Approximate values from a learned model for materials that may not exist (not first-principles results):

PtSnS4 (P2/m), S–Sn antisite pair, charge: 0 by ML-DFT-r2SCAN => antisite pair formation energy (nearby sites) 4.23 eV